Formula, Functional, Remark, Result
4H SiC (11-20)/hexagonal ZnS (10-10) [4H polytype], ML-r2SCAN+rVV10 with HSE06 band edges, -, barrier height for holes going from SiC to ZnS 0.31 eV
R-3m CdCN2(11-20) on Fm-3m SnTe(100), ML-r2SCAN+rVV10 with HSE06 band edges, -, barrier height for holes going from CdCN2 to SnTe -1.80 eV
R-3m Sr3V2O8(01-12) on P63/m Ba4Ta2O9(0001), ML-r2SCAN+rVV10 with HSE06 band edges, -, barrier height for holes going from Sr3V2O8 to Ba4Ta2O9 -1.18 eV
monoclinic Al2O3 (100)/cubic CaF2 (110), ML-r2SCAN+rVV10 with HSE06 band edges, -, barrier height for holes going from Al2O3 to CaF2 2.61 eV
"cubic BeSe (110)/rhombohedral Ba2PCl (0001), lattice match 2", ML-r2SCAN+rVV10 with HSE06 band edges, -, barrier height for holes going from BeSe to Ba2PCl -1.75 eV
orthorhombic ZnAs (100)/cubic InSb (110), ML-r2SCAN+rVV10 with HSE06 band edges, -, barrier height for holes going from ZnAs to InSb -0.12 eV
rhombohedral AlF3 (10-11)/rhombohedral KSmS2 (0001), ML-r2SCAN+rVV10 with HSE06 band edges, 4f levels left out, barrier height for holes going from AlF3 to KSmS2 -7.25 eV
orthorhombic PbO (100)/orthorhombic MgSiN2 (010), ML-r2SCAN+rVV10 with HSE06 band edges, -, barrier height for holes going from PbO to MgSiN2 0.56 eV
tetragonal Ba2ZrO4 (001)/hexagonal MoTe2 (0001), ML-r2SCAN+rVV10 with HSE06 band edges, -, barrier height for holes going from Ba2ZrO4 to MoTe2 -0.28 eV
Fm-3m RbH(110) on F-43m BN(110), ML-r2SCAN+rVV10 with HSE06 band edges, -, barrier height for holes going from RbH to BN 0.90 eV
C2/m Gd3BiO3(100) on I41/a SrAu2O4(112), ML-r2SCAN+rVV10 with HSE06 band edges, 4f levels left out, barrier height for holes going from Gd3BiO3 to SrAu2O4 2.55 eV
rhombohedral CrBr3 (0001)/trigonal La2O3 (0001), ML-r2SCAN+rVV10 with HSE06 band edges, -, barrier height for holes going from CrBr3 to La2O3 -1.11 eV
orthorhombic LiB3O5 (100)/trigonal MgI2 (0001), ML-r2SCAN+rVV10 with HSE06 band edges, -, barrier height for holes going from LiB3O5 to MgI2 -2.75 eV
trigonal Ge2As2Te5 (0001)/rhombohedral MgB9N (0001), ML-r2SCAN+rVV10 with HSE06 band edges, -, barrier height for holes going from Ge2As2Te5 to MgB9N 0.68 eV
I-42d CaGeN2(100) on Fm-3m Cs2ZrCl6(110), ML-r2SCAN+rVV10 with HSE06 band edges, -, barrier height for holes going from CaGeN2 to Cs2ZrCl6 2.65 eV
rhombohedral BaTiO3 (11-20)/rhombohedral RbTbS2 (10-11), ML-r2SCAN+rVV10 with HSE06 band edges, 4f levels left out, barrier height for holes going from BaTiO3 to RbTbS2 -1.58 eV